Source of all values: a machine-learned model estimating the named method's output, not calculations or measurements. Some random noise has been added.

The segregation energy that ML-estimated r2SCAN assigns to Zn on the Si sublattice at the plane of contact between Cu (fcc) and Si(111) (remark: an idealized interface) is -1.9 eV.
The entry for an interface between WNi4 (relaxed from COD 1523560) and Si(110) containing a single Nb interstitial (remark: an idealized interface) records the ML-estimated r2SCAN interface segregation energy (referenced to the dopant inside the semiconductor, negative if the best interface site attracts it) as about -1.91 eV.
For the B-on-Si substitution at the interface of ErAu on Si(111) (remark: an idealized interface), the best-site segregation energy (interface minus semiconductor interior) at the ML-estimated r2SCAN level of theory is -0.64 eV.
Based on ML-estimated r2SCAN, the interfacial segregation energy (energy at the preferred interface site, taking the semiconductor interior as zero) for an extra Zn atom between lattice sites at the interface between ScAs and Si(001) (remark: an idealized interface) is estimated at about -0.84 eV.
With the ML-estimated r2SCAN functional, the dopant segregation energy (positive if the dopant prefers the semiconductor interior to every interface site) for one Na atom in an interstitial position at the plane of contact between TiAl (L10) and Si(001) (remark: an idealized interface) works out to -1.2 eV.
Modelling S on the Si sublattice at the interface between LaGe (relaxed from COD 7222537) and Si(110) (remark: an idealized interface) with ML-estimated r2SCAN, one finds that the segregation energy (best interface site versus semiconductor bulk, negative values favour pile-up) is about -3.5 eV.
System: Sc3Si5 on SiGe(001) with one vanadium atom in an interstitial position at the interface (remark: an idealized interface); functional: ML-estimated r2SCAN; segregation energy: about -2.5 eV.
For reference, the ML-estimated r2SCAN segregation energy per dopant atom for Bi on a host lattice site at the interface of Si(001) with an overlayer of VGe2 (remark: an idealized interface) is -1.2 eV.
Applied to one O atom in an interstitial position at an interface site in the TaB2/SiGe(110) stack (remark: an idealized interface), ML-estimated r2SCAN gives the dopant segregation energy (positive if the dopant prefers the semiconductor interior to every interface site) as -1.2 eV.
The entry for substitutional Sb on the Ge site at an interface site in the Sn (white tin)/Ge(001) stack (remark: an idealized interface) records the ML-estimated r2SCAN segregation energy as -1.1 eV.
The entry for one W atom in an interstitial position at the buried interface of Hf (hcp)-covered Si(110) (remark: an idealized interface) records the ML-estimated r2SCAN segregation energy per dopant atom as -3.74 eV.
[ML-estimated r2SCAN] The interface segregation energy for the Cr_i defect at the interface that SiGe(001) forms with Cr (remark: an idealized interface) is -1.9 eV.
Going by ML-estimated r2SCAN, the segregation energy (dopant energy at the best interface site minus that inside the semiconductor) for substitutional Te on the Ge site at the interface of Ge(110) with an overlayer of Cu (fcc) (remark: an idealized interface) should be -1.47 eV.
If you need the segregation energy (best interface site versus semiconductor bulk, negative values favour pile-up) for substitutional P on the Si site at the junction of Ta3Sn and Si(111) (remark: an idealized interface), ML-estimated r2SCAN gives -1.54 eV.
The table lists the ML-estimated r2SCAN interfacial segregation energy for an interstitial C atom at the Si(001) face beneath a layer of Cu3Se2 (relaxed from COD 9009856) (remark: an idealized interface) as about -1.0 eV.
